{"compound": "rhombohedral silver indium oxide (01-12) with a fcc gold(111) overlayer", "method": "ML-r2SCAN+rVV10", "remark": "this method failed a lab check", "work of separation [J/m²]": 1.15}
{"compound": "cubic erbium antimonide (100) with a cubic cobalt monosilicide (110) overlayer", "method": "ML-r2SCAN+rVV10", "remark": "this method failed a lab check", "work of separation [J/m²]": 1.58}
{"compound": "C2/c Bi2Ti4O11(100) on I-42d CuGaS2(101)", "method": "ML-r2SCAN+rVV10", "remark": "this method failed a lab check", "work of separation [J/m²]": 0.58}
{"compound": "Cmc21 SrBi2Ta2O9(100) on R-3c IrF3(10-11)", "method": "ML-r2SCAN+rVV10", "remark": "this method failed a lab check", "work of separation [J/m²]": 1.96}
{"compound": "cubic barium stannate (100) with a hexagonal tungsten carbide (10-10) overlayer, lattice match 3", "method": "ML-r2SCAN+rVV10", "remark": "this method failed a lab check", "work of separation [J/m²]": 1.83}
{"compound": "cubic calcium(100) with a tetragonal tin(101) overlayer, lattice match 2", "method": "ML-r2SCAN+rVV10", "remark": "this method failed a lab check", "work of separation [J/m²]": 1.77}
{"compound": "cubic boron nitride (110) with a hexagonal NbAu2(10-10) overlayer", "method": "ML-r2SCAN+rVV10", "remark": "this method failed a lab check", "work of separation [J/m²]": 2.59}
{"compound": "zinc-blende beryllium telluride (100) with a tetragonal tetrapalladium sulfide (001) overlayer", "method": "ML-r2SCAN+rVV10", "remark": "this method failed a lab check", "work of separation [J/m²]": 2.38}
{"compound": "F-43m InSb(100) on I-42d ZnGeP2(101)", "method": "ML-r2SCAN+rVV10", "remark": "this method failed a lab check", "work of separation [J/m²]": 0.98}
{"compound": "cubic HfRu(111) with a tetragonal Mn3Ga(001) overlayer", "method": "ML-r2SCAN+rVV10", "remark": "this method failed a lab check", "work of separation [J/m²]": 4.35}
{"compound": "B2SO6(010) (Cmce) with an orthorhombic bismuth trifluoride (010) overlayer", "method": "ML-r2SCAN+rVV10", "remark": "this method failed a lab check", "work of separation [J/m²]": 0.33}
{"compound": "rhombohedral RbLuS2(10-11) with a tetragonal AlGaAs2(100) [zincblende (110)] overlayer", "method": "ML-r2SCAN+rVV10", "remark": "this method failed a lab check", "work of separation [J/m²]": 0.47}
{"compound": "cubic aluminum phosphide (110) with an orthorhombic palladium disulfide (001) overlayer", "method": "ML-r2SCAN+rVV10", "remark": "this method failed a lab check", "work of separation [J/m²]": 0.41}
{"compound": "cubic gallium arsenide (111)A with a C15 YRh2(100) overlayer, lattice match 2", "method": "ML-r2SCAN+rVV10", "remark": "this method failed a lab check", "work of separation [J/m²]": 2.73}
{"compound": "P2/c MgWO4(110) on Fd-3m Ca2Ta2O7(100)", "method": "ML-r2SCAN+rVV10", "remark": "this method failed a lab check", "work of separation [J/m²]": 1.33}
{"compound": "cubic silicon(110) with a cubic BaNbO3(110) overlayer", "method": "ML-r2SCAN+rVV10", "remark": "this method failed a lab check", "work of separation [J/m²]": 1.92}